ML estimates for materials that may not exist (not calculations)

Ti₄SC₂Te in P-6m2 by ML-r²SCAN (remark: probably metallic, and in good metals electrons carry most of the heat) -> κL,min 1.62 W/m-K
Ag₂Te₂Se in P-1 by ML-r²SCAN+rVV10 (remark: probably metallic, and in good metals electrons carry most of the heat) -> κL,min 0.309 W/m-K
Sc₃Mn₂Ga₆ in Pnma by ML-r²SCAN (remark: probably metallic, and in good metals electrons carry most of the heat) -> κL,min 0.96 W/m-K
Ba₃MgCu₃Te₁₂Pt₁₄ in C2/m by ML-r²SCAN (remark: probably metallic, and in good metals electrons carry most of the heat) -> κL,min 0.457 W/m-K